Machine-learning estimates, not calculations

[ML-predicted HSE] Si, F-Te pair (F_Si–Te_Si) (remark: shallow levels aren't counted): (0/−) defect level above the top of the valence band = 1.05 eV
[surrogate HSE] α-Al2O3, P-vacancy pair (P_O–V_Al) (remark: shallow levels aren't counted): (4+/2+) defect level above the top of the valence band = 1.69 eV